Values estimated by a neural network (not simulated directly)

ML-r²SCAN + spin-orbit coupling run on Na5PSe4F2 (No. 38) finished: r2SCAN gap with the coupling = 1.76 eV
ML-r²SCAN+rVV10 with HSE06 band edges run on CaSO4(100) on Si(100), fit 2 finished: conduction offset (film less substrate) = 2.51 eV